Surrogate-model predictions

c-boron arsenide, Cl in an interstitial position paired with Be replacing B by surrogate HSE06 hybrid DFT → binding energy (positive if they attract) (Be_B(-1) + Cl_i(0) → Be_B–Cl_i(-1)) 0.57 eV
cubic yttrium oxide (Ia-3, No. 206), W replacing Y paired with Al replacing Y by ML-estimated HSE06 hybrid DFT (remark: shallow levels aren't counted) → transition level above valence band (+1/0) 4.48 eV
4H-SiC (P63mc), Be on C's site next to In on C's site by ML-estimated HSE06 hybrid DFT (remark: shallow levels aren't counted) → transition level above valence band (-1/-2) 2.24 eV
bcc niobium, B diffusing interstitially by estimated r2SCAN meta-GGA → migration barrier 0.98 eV
h-boron nitride (P63/mmc, No. 194), N vacancy paired with Mo replacing B by surrogate HSE06 hybrid DFT → binding energy (positive if they attract) (Mo_B(+1) + v_N(+1) → Mo_B–v_N(+2)) 1.96 eV
monoclinic hafnium oxide, Sr replacing Hf paired with Ag replacing Hf by ML-HSE06 hybrid DFT → binding energy (positive if they attract) (Ag_Hf(-1) + Sr_Hf(-2) → Ag_Hf–Sr_Hf(-3)) 0.49 eV
w-aluminum nitride, Fe replacing Al paired with Fe replacing Al by surrogate HSE06 hybrid DFT → binding energy (positive if they attract) (Fe_Al(0) + Fe_Al(0) → Fe_Al–Fe_Al(0)) 0.2 eV
α-quartz silica, Ge diffusing interstitially, charge state -2 by ML-HSE06 hybrid DFT → migration barrier 1.01 eV